# Approximate values from a learned model for real and hypothetical materials (not calculations)

2L-GaO(OH) by ML-r2SCAN+rVV10 (remark: this method failed a lab check) => interfacial work of separation 0.821 J/m^2